a-As₅₃Se₄₇ by ML-r2SCAN+rVV10 (remark: a learned potential made the glass) => formation energy 0.01 eV/atom
amorphous Si56B29In15 oxide by ML-r2SCAN+rVV10 (remark: a learned potential made the glass) => formation energy -2.65 eV/atom
amorphous La65Mo35 oxide by ML-r2SCAN+rVV10 (remark: a learned potential made the glass) => formation energy -3.20 eV/atom
a-Si₀.₅₈Zr₀.₁₇Mg₀.₁₆Sc₀.₀₉O₀.₈₀₆N₀.₆₅₉ by ML-r2SCAN+rVV10 (remark: a learned potential made the glass) => formation energy -2.26 eV/atom
amorphous 67.4HfO₂-16.3La₂O₃-16.3BaO (mol%) by ML-r2SCAN+rVV10 (remark: a learned potential made the glass) => formation energy -3.69 eV/atom
amorphous 56.6Al₂O₃-20.4Ta₂O₅-23MgO (mol%) by ML-r2SCAN+rVV10 (remark: a learned potential made the glass) => formation energy -3.14 eV/atom
Al₆₁Ti₂₃Zr₁₆ amorphous alloy by ML-r2SCAN (remark: a learned potential made the glass) => formation energy -0.22 eV/atom
a-In₉Te₆₈Se₂₃ by ML-r2SCAN+rVV10 (remark: a learned potential made the glass) => formation energy -0.02 eV/atom
amorphous 70HfO₂-18ZrO₂-12TiO₂ (mol%) by ML-r2SCAN+rVV10 (remark: a learned potential made the glass) => formation energy -3.67 eV/atom
a-Sb₁₅Nb₁₄Se₇₁ by ML-r2SCAN+rVV10 (remark: a learned potential made the glass) => formation energy -0.32 eV/atom
a-As₁₉Ge₃₄Ba₄₇ by ML-r2SCAN+rVV10 (remark: a learned potential made the glass) => formation energy -0.75 eV/atom
a-Si₀.₈₃B₀.₁₇O₀.₈₄₁N₀.₇₁₆ by ML-r2SCAN+rVV10 (remark: a learned potential made the glass) => formation energy -1.93 eV/atom
amorphous Ni80N20 by ML-r2SCAN (remark: a learned potential made the glass) => formation energy 0.16 eV/atom
a-Si₀.₈₅Ti₀.₁₅O₁.₆₃₄N₀.₂₄₄ by ML-r2SCAN+rVV10 (remark: a learned potential made the glass) => formation energy -2.70 eV/atom
a-Sb₂₁Ge₂₅Te₅₄ by ML-r2SCAN+rVV10 (remark: a learned potential made the glass) => formation energy 0.05 eV/atom
Fe₅₁Hf₂₃Ni₂₆ amorphous alloy by ML-r2SCAN (remark: a learned potential made the glass) => formation energy -0.07 eV/atom
amorphous Hf85Fe15 oxide by ML-r2SCAN+rVV10 (remark: a learned potential made the glass) => formation energy -3.53 eV/atom
amorphous 65TeO₂-35ZnO (mol%) by ML-r2SCAN+rVV10 (remark: a learned potential made the glass) => formation energy -1.24 eV/atom
a-Mo₁₃Se₈₇ by ML-r2SCAN+rVV10 (remark: a learned potential made the glass) => formation energy -0.14 eV/atom
amorphous As53Ga34Bi13 oxide by ML-r2SCAN+rVV10 (remark: a learned potential made the glass) => formation energy -1.68 eV/atom
amorphous Zr87Sc13 oxide by ML-r2SCAN+rVV10 (remark: a learned potential made the glass) => formation energy -3.69 eV/atom
a-Ti₃₈N₃₃H₁₈B₁₁ (ρ = 2.011 g/cm³) by ML-r2SCAN+rVV10 (remark: a learned potential made the glass) => formation energy -1.21 eV/atom
a-P₄₄H₁₉Si₂₈O₉ (ρ = 2.290 g/cm³) by ML-r2SCAN+rVV10 (remark: a learned potential made the glass) => formation energy -0.27 eV/atom
amorphous 71.8WO₃-28.2B₂O₃ (mol%) by ML-r2SCAN+rVV10 (remark: a learned potential made the glass) => formation energy -2.30 eV/atom